Sn5O9 (space group P213); ML-r2SCAN+U; bulk over shear modulus: 2.5
BaCoMgGa₂ (space group P4/mmm, #123); ML-r2SCAN; absorption of a small sphere in water (400 to 700 nm): 12 μm²/μm³
Pd₂O₁₀Sn₃ (space group Amm2, #38); ML-r2SCAN; density: 7.0 g/cm³
Zr₄Co₅In (space group P4/mmm, #123); ML-r2SCAN; daylight through a 10 nm film: 21 %
Pt₂CuGa₃ (space group P3m1, #156); ML-r2SCAN; resistivity times mean free path along worst axis: 25 ×10⁻¹⁶ Ω m²
AgSe (space group Cmcm, #63); ML-r2SCAN; elastic constant (C13): 39 GPa
SrBiF₅ (space group C2/c, #15); ML-r2SCAN; vibrational free energy (100 K): 34 meV/atom
Na2UMn2Se6 (space group C2/m); ML-r2SCAN; predicted band gap with spin-orbit coupling: 0.0 eV
PtTiO₄ (space group Cc, #9); ML-r2SCAN+rVV10 shifted to the HSE06 gap; birefringence at 589 nm: 0.3
Y₃Mg₃RhPd₂ (space group P-62m, #189); ML-r2SCAN; colour CIELAB (L*): 79
LaSrOSe2 (space group C2/m); ML-r2SCAN; hole density of states mass: 3.1 m_e
Sr₃BeNb₂O₉ (space group P-3m1, #164); ML-r2SCAN+U shifted to the HSE06 gap; Abbe number: 27